SeCl$_{2}$ (001) surface in P2$_{1}$2$_{1}$2$_{1}$; ML-r2SCAN+D4; ionisation energy: 6.50 eV
Sr$_{0.36}$Ta$_{0.33}$Hf$_{0.31}$O$_{1.81}$ glass; ML-r²SCAN (remark: a learned potential made the glass); DC dielectric constant: 15.6